Machine-learning estimates (not first-principles results).

| formula | theory | interface energy E<sub>int</sub> [J m⁻²] |
|---|---|---|
| InGaAs<sub>2</sub>(110) contacted by YCu<sub>5</sub> | ML-r2SCAN | 0.16 |
| Ta on SiGe(001) | ML-r2SCAN | 0.32 |
| Ge(110) contacted by NbB | ML-r2SCAN | 1.46 |
| LaGe on InAlAs2(001) | ML-r2SCAN | -0.55 |
| InAlP<sub>2</sub>(001) contacted by HfSn | ML-r2SCAN | 0.09 |
| Ge(001) contacted by VNi<sub>2</sub>Ga | ML-r2SCAN | 0.63 |
| β-Ga<sub>2</sub>O<sub>3</sub>(100) contacted by YPt<sub>2</sub> | ML-r2SCAN | -1.63 |
| GaP(001) contacted by Ta<sub>5</sub>Si<sub>3</sub> | ML-r2SCAN | 1.26 |
| GaN(10-10) contacted by TiN | ML-r2SCAN | 1.69 |
| ZnS(001) contacted by Bi | ML-r2SCAN | 0.77 |
| InGaAs<sub>2</sub>(001) contacted by HfGa<sub>2</sub> | ML-r2SCAN | 0.68 |
| AuIn2 on CdS(10-10) | ML-r2SCAN | 0.52 |
| Co2Si on 3C-SiC(110) | ML-r2SCAN | 2.40 |
| ErPt2 on AlN(10-10) | ML-r2SCAN | 1.59 |
| GaN(0001) contacted by Yb<sub>3</sub>Si<sub>5</sub> | ML-r2SCAN | 1.01 |
| InP(110) contacted by VSi<sub>2</sub> | ML-r2SCAN | 1.62 |
| ZnS(001) contacted by RuAl | ML-r2SCAN | 1.00 |
| CdS(0001) contacted by ErSi | ML-r2SCAN | -1.69 |
| 3C-SiC(110) contacted by TiIr<sub>3</sub> | ML-r2SCAN | 1.97 |
| GaP(110) contacted by YIn<sub>3</sub> | ML-r2SCAN | 0.42 |
| PtSn2 on ZnO(000-1) | ML-r2SCAN | 1.08 |
| AlN(0001) contacted by Ti<sub>2</sub>Pd<sub>3</sub> | ML-r2SCAN | 1.93 |
| AlGaAs<sub>2</sub>(110) contacted by Yb | ML-r2SCAN | -2.21 |
| Gd on AlGaSb2(110) | ML-r2SCAN | -2.33 |
| CdZnTe<sub>2</sub>(110) contacted by Pd<sub>3</sub>Sn | ML-r2SCAN | 0.71 |
| Ga<sub>2</sub>AsSb(001) contacted by ScGa<sub>2</sub> | ML-r2SCAN | 0.46 |
| H-terminated diamond(111) contacted by VSi<sub>2</sub> | ML-r2SCAN | 1.22 |
| TaNi2Ga on Cd2SeTe(001) | ML-r2SCAN | 0.82 |
| La5Si3 on GaP(001) | ML-r2SCAN | -1.12 |
| InAlP<sub>2</sub>(001) contacted by La<sub>5</sub>Si<sub>3</sub> | ML-r2SCAN | -1.40 |
| BAs(110) contacted by YB<sub>2</sub> | ML-r2SCAN | 0.96 |
| CdTe(001) contacted by La<sub>2</sub>Ni<sub>3</sub> | ML-r2SCAN | -1.31 |